# Properties predicted by machine learning for materials that may not exist (not simulated directly)

YPt2In2 (P-3m1) by ML-DFT (r2SCAN) => incompressibility 119 GPa
TiCuB (Cmcm) by ML-r2SCAN, quasi-harmonic to first order => α$_{V}$/3 at room temperature (r2SCAN) 8.4 ppm/°C
RbSb$_{2}$ (C2/m), selenium atom occupying an antimony lattice site by ML-hybrid DFT (HSE06) (remark: further charges may be stable) => acceptor ionization energy (0/-1) 0.38 eV
Ca$_{3}$Al$_{2}$O$_{6}$ (tricalcium aluminate) (C2/m), (001) surface by an ML model of the study of adsorption in HSE06+D4 (starting from r2SCAN+rVV10's structures) => ΔE$_{ads}$ of S (HSE06-D4) 0.68 eV
ScAl$_{3}$/AlGaN$_{2}$ (10$\bar{1}$0) interface by ML-r2SCAN with HSE06 band edges (remark: this method failed a lab check) => barrier height Φ$_{Bn}$ 1.51 eV
Mg$_{4}$HgS$_{5}$ (Cmc2$_{1}$), neutral sulfur vacancy, S-rich conditions by ML-r2SCAN+rVV10 => energy of formation 2.55 eV
monolayer α-In$_{2}$Se$_{3}$ (tetrahedral In down) supported on NiSi$_{2}$ (111) by ML-r2SCAN+rVV10 => unrelaxed work of adhesion 0.29 J/m^2
Zn–Ta–O glass (28 at.% Zn, 12.6 at.% Ta and 59.4 at.% O) by ML-r2SCAN+rVV10 (remark: a learned potential made the glass) => density 6.75 g/cm³
Fd-3m Co3O4(100) on Pm-3m SrTiO3(100) by ML-r2SCAN+rVV10 (remark: this method failed a lab check) => work of separation 2.22 J/m^2
crystalline Al$_{3}$Ta on an a-Al$_{2}$O$_{3}$ substrate by ML-DFT (r2SCAN) (remark: a learned potential made the glass; this method failed a lab check) => effective metal work function 3.74 eV
bilayer FeBi2Te4 by ML-r2SCAN+rVV10 (remark: this method failed a lab check) => work of separation 0.311 J/m^2
CsLiAl$_{4}$Sb$_{2}$Te$_{4}$ (I$\bar{4}$m2), neutral tellurium vacancy, Te-rich conditions by ML-r2SCAN+rVV10 => energy of formation 3.18 eV
crystalline Ir$_{3}$Tc on an a-SiO$_{2}$ substrate by ML-DFT (r2SCAN) (remark: a learned potential made the glass; this method failed a lab check) => effective metal work function 4.97 eV
Cd4Al6O13 (I-43m), interstitial O, in the growth that favours it most by ML-r2SCAN+rVV10 with HSE06 band edges (remark: further charges may be stable) => midgap formation energy 2.81 eV
amorphous Si43Ba30Fe27 oxynitride with 30% N by ML-r2SCAN+rVV10 (remark: a learned potential made the glass) => modulus of elasticity 70 GPa
HfTa$_{2}$Sb (Cmcm) by ML-DFT (r2SCAN) => formation energy per atom -0.29 eV/atom
amorphous Ge28Ag33Te29S10 by ML-DFT (r2SCAN) (remark: a learned potential made the glass) => static dielectric constant 26.0
GeSi$_{2}$Se$_{6}$ (C2/c) by ML-hybrid DFT (HSE06) => predicted energy band gap 2.06 eV
Ta$_{4}$GeC$_{2}$As (P$\bar{6}$m2) by ML-DFT (r2SCAN) => incompressibility 228 GPa
V$_{2}$AsC (R$\bar{3}$m) by ML-DFT (r2SCAN) => ω$_{p}$ 3.82 eV
HgCd$_{7}$Te$_{8}$ (F$\bar{4}$3m) by ML-r2SCAN+rVV10 => average linear thermal expansion coefficient at room temperature 4.4 ppm/°C
Zr (P63/mmc), dilute Cu solute by ML-DFT (r2SCAN) => heat of solution ΔH$_{sol}$ from the pure element 0.58 eV
monolayer ZrS$_{2}$ supported on Ta$_{2}$Se by ML-r2SCAN+rVV10 => unrelaxed work of adhesion 0.43 J/m^2
Zr3Co on InGaP2(110) by ML-r2SCAN with HSE06 band edges (remark: this method failed a lab check) => barrier height Φ$_{Bn}$ 0.78 eV
Pbam Y4C5(110) on I-42d AgAlS2(103), fit 2 by ML-r2SCAN+rVV10 with HSE06 band edges (remark: this method failed a lab check) => barrier height Φ$_{Bn}$ 1.13 eV
Hf (hafnium) (P6$_{3}$/mmc), Mg at infinite dilution by ML-DFT (r2SCAN) => heat of solution ΔH$_{sol}$ from the pure element 0.38 eV
(11$\bar{2}$0)-oriented Ru$_{4}$Rh$_{7}$Pt surface (R3m) by ML-DFT (r2SCAN) => H adsorption energy (r2SCAN) -0.75 eV
Zn impurity in Mo at T = 700 K by ML-DFT (r2SCAN) => Gibbs free energy of grain boundary segregation -0.54 eV
GdBi$_{17}$As$_{6}$Te$_{18}$ (P1) by ML-hybrid DFT (HSE06) => predicted energy band gap 0.60 eV
MgTi$_{2}$Mn$_{2}$Zn$_{3}$Rh$_{8}$ (Cmmm) by ML-DFT (r2SCAN) => formation energy per atom -0.68 eV/atom
Y$_{6}$AsSi$_{2}$Se$_{3}$ (C2/m) by ML-DFT (r2SCAN) => ω$_{p}$ 3.18 eV
La$_{2}$Sb/Ge (100) interface by ML-r2SCAN with HSE06 band edges (remark: this method failed a lab check) => barrier height Φ$_{Bn}$ 0.27 eV